Machine-learning estimates for real and hypothetical materials (not first-principles results).

When the AlLiSe₂ (001) surface in P4̄m2 is calculated with ML-r2SCAN+rVV10, the ionisation energy is 4.3 eV.

When the EuF₁₂Ga₅H₆O₆ (12̄0) surface in P1̄ is calculated with ML-DFT (r2SCAN), the ionisation energy is 8.2 eV.

When the CdO₆Pd₃Ra₂ (010) surface in Fmmm is calculated with ML-DFT (r2SCAN), the ionisation energy is 2.0 eV.

When the BeCdTe₂ (110) surface in Pmc2₁ is calculated with ML-DFT (r2SCAN), the ionisation energy is 5.5 eV.

When the (201) surface of Ba2PbO4 in Pbam is calculated with ML-r2SCAN+rVV10, the ionisation energy is 4.1 eV.

We ran ML-r2SCAN+rVV10 on the Ba₃GaN₃ (0001) surface in P6₃/m and found that its ionisation energy is 2.9 eV.

When the Br₅GaMn₂ (113) surface in Cmcm is calculated with ML-DFT (r2SCAN), the ionisation energy is 6.2 eV.

When the (201) surface of B16PoSe15 in Cm is calculated with ML-r2SCAN+rVV10, the ionisation energy is 5.3 eV.

When the O₄SiSr₂ (310) surface in Cmc2₁ is calculated with ML-DFT (r2SCAN), the ionisation energy is 4.3 eV.

When the Ag₂NaNbS₄ (010) surface in Ama2 is calculated with ML-r2SCAN+rVV10, the ionisation energy is 5.5 eV.

We ran ML-DFT (r2SCAN) on the AlO₆SiTa (110) surface in P4₂nm and found that its ionisation energy is 7.9 eV.

We ran ML-r2SCAN+rVV10 on the AgBiCaS₃ (301) surface in P2₁/m and found that its ionisation energy is 4.7 eV.

We ran ML-r2SCAN+rVV10 on the AlBa₂CoO₄Se (010) surface in Pbca and found that its ionisation energy is 3.3 eV.

We ran ML-r2SCAN+rVV10 on the Br₄FeLi (100) surface in P4₂/mcm and found that its ionisation energy is 7.2 eV.

We ran ML-DFT (r2SCAN) on the NaNbS₂ (0001) surface in P6₃/mmc and found that its ionisation energy is 2.0 eV.

When the (10-1) surface of Na2MgNb4O8 in P2/m is calculated with ML-DFT (r2SCAN), the ionisation energy is 2.7 eV.

We ran ML-DFT (r2SCAN) on the (010) surface of GaAlSe3 in Cc and found that its ionisation energy is 5.9 eV.

We ran ML-r2SCAN+rVV10 on the Ag₄Mg₆S₉Se₃Sn₂ (001) surface in P2₁/c and found that its ionisation energy is 5.8 eV.

When the BaNb₆O₁₆ (160) surface in Amm2 is calculated with ML-DFT (r2SCAN), the ionisation energy is 6.4 eV.

We ran ML-r2SCAN+rVV10 on the NbO₆SrV (110) surface in Pmc2₁ and found that its ionisation energy is 6.9 eV.

When the Ba₃K₂O₁₃Re₂Ta₂ (010) surface in Cmcm is calculated with ML-DFT (r2SCAN), the ionisation energy is 1.2 eV.

We ran ML-r2SCAN+U on the Ba₃CaFe₂O₉ (1̄11) surface in P1 and found that its ionisation energy is 4.9 eV.

When the BaN₂Ti (001) surface in P4/nmm is calculated with ML-r2SCAN+rVV10, the ionisation energy is 1.9 eV.

When the AsCsK₂ (0001) surface in P3̄m1 is calculated with ML-DFT (r2SCAN), the ionisation energy is 1.6 eV.